Estimates from a network trained on simulations for real and hypothetical materials (not first-principles results):

At the ML-r2SCAN+rVV10 level, rhombohedral Na3Sc3ZrSe8 [R-3m] shows an elastic shear modulus of 28.4 GPa.

At the ML-r2SCAN+rVV10 level, a triclinic C34H28S2(10-1) slab [P-1] shows a surface energy γ of 0.10 J/m^2.

At the ML-r2SCAN level, BaSi2B2O8 [Pnma] shows an average lattice thermal conductivity κL at room temperature without isotope scattering (Boltzmann transport equation, r2SCAN) of 4.7 W m-1 K-1.

At the ML-r2SCAN+U level, orthorhombic Ba2SrBeFe4O11 [Cmmm] shows a plasma energy ħω_p of 1.73 eV.

At the ML-r2SCAN with HSE06 band edges level, Nb on Hf's site in Sr7Hf(ScO3)6 [R-3] (in the growth that favours it most) (remark: further charges may be stable) shows a formation energy with the Fermi level at midgap of -0.08 eV.

According to ML-r2SCAN, a Sc2Pt/AlGaN2(0001) stack has an interface energy per unit area of -0.70 J/m^2.

At the ML-r2SCAN+rVV10 with HSE06 band edges level, the trigonal GaPO4(10-10)/orthorhombic SrCaSi(100) heterojunction, coincidence cell 2 shows a valence band lineup (GaPO4 measured from SrCaSi) of -5.44 eV.

At the ML-HSE06+SOC level, the Al0.25Ga0.75As0.875P0.125/Ge heterojunction, strained to InP (001) (remark: this method failed a lab check) shows a valence band lineup (Al0.25Ga0.75As0.875P0.125 measured from Ge) of -0.65 eV.